Machine-learning estimates, not calculations

Task: estimate the ML-DFT-r2SCAN result for Ge migration by the interstitial mechanism in GaP in F-43m (zinc-blende, charge -2).
Answer: migration barrier 0.99 eV

Q: What does ML-predicted DFT-HSE06 give for vacancy-mediated Ge diffusion on the Mg sublattice in rock salt magnesium oxide (q = -2)?
A: The migration barrier is 2.21 eV.

Q: What does estimated DFT-r2SCAN give for Se migration by the vacancy mechanism in HfO2 in P21/c (monoclinic, on O's site, paired with a vacancy of O, charge 0)?
A: The migration barrier is 3.16 eV.

Task: estimate the ML-DFT-HSE06 result for interstitial Fe diffusion in anatase titanium dioxide (q = +2).
Answer: migration barrier 0.84 eV

Task: estimate the surrogate DFT-HSE06 result for interstitial Co diffusion in corundum alumina (q = 0).
Answer: migration barrier 1.56 eV

Task: estimate the ML-DFT-HSE06 result for interstitial Cd diffusion in wurtzite aluminum nitride (q = 0).
Answer: migration barrier 0.5 eV

Task: estimate the ML-DFT-HSE06 result for interstitial H diffusion in rutile germanium dioxide (q = -1).
Answer: migration barrier 0.79 eV